Estimated by a model fitted to DFT

Fm-3m Rh(110) on P63/mmc ScTe(10-13) / ML-predicted r2SCAN+rVV10 / work of separation: 3.78 J m-2
cubic tantalum carbide (100) on cubic vanadium nitride (100) / ML-predicted r2SCAN+rVV10 / work of separation: 1.66 J m-2
tetragonal Hf<sub>3</sub>Si<sub>2</sub>(111) on cubic sodium sulfide (110) / ML-predicted r2SCAN+rVV10 (remark: this method failed a lab check: work of separation) / work of separation: 1.25 J m-2
Cmcm YSi(010) on Fm-3m NiSi2(111) / ML-predicted r2SCAN+rVV10 / work of separation: 2.06 J m-2
Pm-3m CoGa(110) on R-3m Pt2Te3(0001) / ML-predicted r2SCAN+rVV10 / work of separation: 0.99 J m-2
cubic LaMg<sub>2</sub>(111) on tetragonal NbPd<sub>3</sub>(112) / ML-predicted r2SCAN+rVV10 / work of separation: 2.87 J m-2
CuZn(110)/TiAl-terminated Ti<sub>3</sub>AlN(111) (antiperovskite type) / ML-predicted r2SCAN+rVV10 (remark: this method has passed no lab check, and failed one on pairs that react) / work of separation: 3.34 J m-2
A15 trichromium silicide (100) on C15 PrMg<sub>2</sub>(111) / ML-predicted r2SCAN+rVV10 / work of separation: 3.08 J m-2